formula & space group & case & functional & remark & result \\
\hline
hexagonal Pt2Ge(10-11)/cubic CdS(110) Schottky contact & - & - & ML-r2SCAN+rVV10 with HSE06 band edges & this method failed a lab check & electron barrier 0.4 eV \\
ZrScNi4B2Au4 & C2/m & - & ML-DFT-r2SCAN & - & formation energy -0.4 eV per atom \\
Ga2Re intermetallic & I4/mmm & (103) surface plane & ML-DFT-r2SCAN & - & work function 4.6 eV \\
rubidium lanthanum scandium telluride (Rb2LaScTe4) & P2/m & - & ML-r2SCAN+rVV10 & - & hole mass 0.6 m_e \\
Ta(110) on CdF2(110) (fluorite structure) & - & - & ML-r2SCAN+rVV10 & this method failed a lab check & work of separation 2.4 J/m² \\
V3PdPt4 intermetallic & Pm & - & ML-DFT-r2SCAN & - & estimated band gap 0.0 eV \\
NiGe3 & R-3m & - & ML-DFT-r2SCAN & - & plasma frequency 6.2 eV \\
cubic ZrIr3(111)/hexagonal Na3As(0001) Schottky contact & - & - & ML-r2SCAN+rVV10 with HSE06 band edges & this method failed a lab check & electron barrier -0.3 eV \\
lithium rhodium oxide (LiRhO2) & Fd-3m & cerium-for-lithium substitution & ML-r2SCAN with HSE06 band edges & further charges may be stable & transition level above valence band (0/-1) 2.7 eV \\
amorphous La55Si32Ti13 oxide & - & - & ML-DFT-HSE06 & a learned potential made the glass & estimated gap with tail states 5.0 eV \\
Bi2CBr & R-3m & - & ML-DFT-r2SCAN & - & shear modulus 11 GPa \\
gallium iridium oxide (Ga2IrO5) & R-3m & (10-14) surface plane & ML-DFT-r2SCAN & - & work function 5.8 eV \\
amorphous SiO2/HfO2 with an oxide layer of Te & - & - & ML-DFT-r2SCAN & a learned potential made the glass; this method failed a lab check; the HfO2 is largely crystalline & threshold shift -0.91 V \\
BrHgInMg2O7Te & Pnma & - & ML-r2SCAN+rVV10 & - & shear modulus 45 GPa \\
Mg3Ga2Se6 & R3 & La on Ga's site, in the growth that favours it most & ML-r2SCAN+rVV10 with HSE06 band edges & further charges may be stable & formation energy with Fermi level in mid gap 1.5 eV \\
CuZn2GeSe4 & I-42m & - & ML-r2SCAN+rVV10 & - & shear modulus 17 GPa \\
Cd in Ni at 900 K & - & - & ML-DFT-r2SCAN & - & free energy of segregation to grain boundaries -0.7 eV \\
lead tin oxide (PbSn3O8) & P3221 & - & ML-DFT-r2SCAN & - & electronic permittivity by r2SCAN 3.6 \\
Nd9Se4Sr3Te8 & Pm-3m & - & ML-r2SCAN+rVV10 & - & bulk modulus 60 GPa \\
Ti(0001)/olivine-type Mg2SiO4(100) & - & - & ML-r2SCAN+rVV10 with HSE06 band edges & - & electron barrier 2.1 eV \\
barium aluminum oxide (Ba2Al2O5) & Ima2 & interstitial aluminum, growth conditions giving the lowest defect formation energy & ML-r2SCAN with HSE06 band edges & further charges may be stable & formation energy with Fermi level in mid gap 0.8 eV \\
Ru3Pd5 intermetallic & I-4m2 & - & ML-DFT-r2SCAN & - & plasma frequency 4.6 eV \\
O16V4Zn5(01-1) surface & P-1 & from the bulk band edges & ML-r2SCAN+U & - & ionization energy 7.3 eV \\
Ca2Ge3Se7Sn2(101) surface & Pnma & from the bulk band edges & ML-DFT-HSE06 & - & ionization energy 4.9 eV \\